Estimates, from a fitted model

Hi all, just a reminder that the ML-estimated electrical resistivity of TbCr6Si6 is 225 microhm-centimetres. Hi all, just a reminder that the ML-estimated electrical resistivity of Ce3In0.4Yb0.6O0.87 (space group Pm-3m, No. 221) is 56 microhm-centimetres.